According to ML-r²SCAN, CuPd5Y4 (P4/mmm, tetragonal) has a minimum reflectance of the dip of 35.5 %.
At the ML-r²SCAN level, InLi2Pb (F-43m, cubic) shows a minimum reflectance of the dip of 50.8 %.
According to ML-r²SCAN, Ca4NbTi3 (Pmma, orthorhombic) has a minimum reflectance of the dip of 48.9 %.
According to ML-r²SCAN, Cr8Mn (I4/mmm, tetragonal) has a minimum reflectance of the dip of 47.6 %.
At the ML-r²SCAN level, Rh7RuSnTa3Zn4 (F-43m, cubic) shows a minimum reflectance of the dip of 48.3 %.
At the ML-r²SCAN level, MoPd9V2 (P3m1, trigonal) shows a minimum reflectance of the dip of 61.6 %.
According to ML-r²SCAN, Ca2GaLa4Sb3 (P-4m2, tetragonal) has a minimum reflectance of the dip of 34.2 %.
At the ML-r²SCAN level, Sc4Si3Zn (Ia-3, cubic) shows a minimum reflectance of the dip of 42.9 %.
According to ML-r²SCAN, C2Hf3Se2Ti (P3m1, trigonal) has a minimum reflectance of the dip of 29.0 %.
According to ML-r²SCAN, Al28Ga4MoY6 (P-6c2, hexagonal) has a minimum reflectance of the dip of 65.0 %.
According to ML-r²SCAN, Au12Hf3Sc (P4/mmm, tetragonal) has a minimum reflectance of the dip of 39.8 %.
According to ML-r²SCAN, Ca4PtIn3 (Pmm2) has a minimum reflectance of the dip of 45.3 %.
At the ML-r²SCAN level, Mg2Al2Cu4HgAu3 (Amm2) shows a minimum reflectance of the dip of 61.3 %.
At the ML-r²SCAN level, Ca3Ga10In3Ir3Mg2 (P4/mmm, tetragonal) shows a minimum reflectance of the dip of 55.8 %.
At the ML-r²SCAN level, AgCo4Ta (F-43m, cubic) shows a minimum reflectance of the dip of 51.7 %.
According to ML-r²SCAN, La3N5V (I4/mcm, tetragonal) has a minimum reflectance of the dip of 21.5 %.